Surrogate-model predictions

LaCuO2(11-20) on top of MgCl2(0001) by estimated r²SCAN+rVV10 => work of separation 0.27 J m⁻²
NiAs(10-11) on top of Gd3BiO3(20-1) by estimated r²SCAN+rVV10 (remark: this method failed a lab check: work of separation) => work of separation 2.05 J m⁻²
LaMg(100) on top of Ba3SnO(100) by estimated r²SCAN+rVV10 => work of separation 1.49 J m⁻²
Cu2GeTe3(010) on top of W2C(111) by estimated r²SCAN+rVV10 => work of separation 2.3 J m⁻²
TiRu(110) on top of hexagonal Co(10-11) by estimated r²SCAN+rVV10 => work of separation 4.58 J m⁻²
TiB2(10-11) on top of Pt(110) by estimated r²SCAN+rVV10 => work of separation 4.69 J m⁻²
Fm-3m ZrB12(111) on P4/mmm CoPt(001) by estimated r²SCAN+rVV10 => work of separation 5.62 J m⁻²
P4/nmm SnO(001) on P4/nmm Ba2OTe(001) by estimated r²SCAN+rVV10 => work of separation 0.29 J m⁻²